Estimates from a network trained on simulations for real and hypothetical materials

Within ML-r2SCAN+rVV10, Cu (111) bonded to MgCO<sub>3</sub> (10−14) (calcite structure) (remark: this method failed a lab check) is found to have a work of separation of 0.5 J/m².

Within ML-r2SCAN+rVV10, Ga3AsS3 (space group Pmm2) (temperature: 300) is found to have a mean lattice thermal conductivity with one isotope of each element at 300 K by the Boltzmann equation in r2SCAN of 13 W/(m K).

KNbO3/Ba0.5Pb0.5TiO3 on PbSn0.5Ti0.5O3(001) was studied in an ML model of a dielectric-dependent hybrid+SOC (remark: this method failed a lab check), where its electron barrier from the first layer into the second equals 0.4 eV.

Within ML-r2SCAN, the Pm<sub>2</sub>Ge<sub>15</sub>Te<sub>8</sub>RuSe<sub>3</sub>O<sub>8</sub> (1-11) surface (space group P1, No. 1) is found to have a surface energy of 0.3 J/m2.

Within ML-r2SCAN, Au<sub>2</sub>V<sub>2</sub>TaC<sub>2</sub> (space group P6<sub>3</sub>/mmc, No. 194) is found to have a shear modulus of 80 GPa.

Mg<sub>2</sub>CdSe<sub>3</sub> (space group Fdd2, No. 43) was studied in ML-r2SCAN+rVV10, where its electron effective mass equals 0.20 m_e.

the Mo<sub>2</sub>B/AlP (001) interface was studied in ML-r2SCAN with HSE06 band edges (remark: this method failed a lab check), where its electron barrier equals 0.7 eV.

Within an ML model of a dielectric-dependent hybrid+SOC, the SrHf<sub>0.25</sub>Ge<sub>0.75</sub>O<sub>3</sub>/LaAl<sub>0.25</sub>Lu<sub>0.75</sub>O<sub>3</sub> heterojunction, strained to La<sub>0.5</sub>Bi<sub>0.5</sub>Al<sub>0.25</sub>Sc<sub>0.75</sub>O<sub>3</sub> (001) (remark: this method failed a lab check) is found to have a hole barrier from the first layer into the second of -0.6 eV.

Within an ML model of the study of adsorption in HSE06+D4 (starting from r2SCAN+rVV10's structures), the (101) surface of BaTeO4 (space group I41/a) is found to have an adsorption energy of O by HSE06+D4 of 3.6 eV.

the V<sub>2</sub>Mg<sub>2</sub>O<sub>7</sub> (100) surface (space group C2/m, No. 12) (from the bulk band edges) was studied in ML-r2SCAN, where its ionization potential equals 8.6 eV.

Within ML-HSE06+SOC, the In<sub>0.9375</sub>Al<sub>0.0625</sub>As/In<sub>0.625</sub>Ga<sub>0.375</sub>As heterojunction, strained to ZnS<sub>0.4375</sub>Te<sub>0.5625</sub> (001) (remark: this method failed a lab check) is found to have a hole barrier from the first layer into the second of 0.1 eV.

the PbHfO<sub>3</sub>/Ba<sub>0.5</sub>Sr<sub>0.5</sub>Zr<sub>0.75</sub>Sn<sub>0.25</sub>O<sub>3</sub> heterojunction, strained to KNbO<sub>3</sub> (001) was studied in an ML model of a dielectric-dependent hybrid+SOC (remark: this method failed a lab check), where its hole barrier from the first layer into the second equals 1.2 eV.

Within ML-r2SCAN+rVV10, the (010) surface of La5C2Ge (space group Pbam) is found to have a work function of 2.7 eV.

NbAlBa<sub>2</sub>O<sub>6</sub> (space group Fm-3m, No. 225) was studied in ML-r2SCAN, where its electronic permittivity by r2SCAN equals 4.6.

the AlMo<sub>2</sub>C (10-10) surface (space group P-6m2, No. 187) was studied in ML-r2SCAN, where its work function equals 4.3 eV.

Ag<sub>2</sub>BaSiO<sub>4</sub> (space group I-42m, No. 121) was studied in ML-PBE0, where its predicted band gap equals 2.8 eV.